Estimates, from a fitted model

Table. ML-estimated static dielectric constant.
KNiBO<sub>3</sub>: 6.2
Ba2FeSn2SO10: 11.3
Rb<sub>7</sub>Dy<sub>3</sub>B<sub>8</sub>O<sub>20</sub>: 7.6
K<sub>2</sub>Zn<sub>5</sub>P<sub>4</sub>: 14.8
Zn<sub>5</sub>Au<sub>3</sub>SbO<sub>12</sub>: 11.6
La<sub>2</sub>NiGeO<sub>6</sub>: 20.1
BiNbS<sub>4</sub>: 46.7
Ba2Ho0.5Yb0.5NbCe0.018O6.036: 34.6
Ca<sub>2</sub>FeNbO<sub>6</sub>: 36.3
NNaO2Se: 6.3
IrF<sub>4</sub> (iridium tetrafluoride): 4.78
Sr<sub>0.9114</sub>Ba<sub>0.0186</sub>O: 14.5
Al<sub>0.65</sub>In<sub>0.35</sub>N: 10.2
KFe(GeO3)2: 9.1
Ba1.87Ca0.13TiO4: 15.2
Si<sub>3</sub>Bi<sub>2</sub>O<sub>9</sub>: 9.0
KIn(CO3)2: 6.9
Li2GeTe3O8: 10.1
YHoH<sub>4</sub>Se<sub>2</sub>O<sub>11</sub>: 8.9
P<sub>5</sub>IO<sub>7</sub>: 6.1
SrZrGe<sub>3</sub>O<sub>9</sub>: 9.9
SmGaS<sub>3</sub>: 15.8
Ba<sub>0.7</sub>Sr<sub>1.3</sub>YTaMo<sub>0.02</sub>O<sub>6.06</sub> (Fm-3m): 33.6
ZnIn<sub>4</sub>Se<sub>7</sub>: 11.1
Nb<sub>2</sub>Pb<sub>3</sub>CoO<sub>9</sub>: 62
SrTb<sub>2</sub>PdS<sub>5</sub>: 18.1
K<sub>4</sub>SeO<sub>5</sub>: 6.9
Bi<sub>12</sub>TiTe<sub>20</sub>: 127
Ba0.1Sr0.9MnO3: 48.0
Ba0.4Sr1.6CuSi2O7: 7.8
Ho<sub>3</sub>Mg<sub>1.92</sub>Cd<sub>0.08</sub>Sb<sub>3</sub>O<sub>14</sub>: 15.4
Sr<sub>4</sub>Ta<sub>2</sub>O<sub>9</sub>: 14.7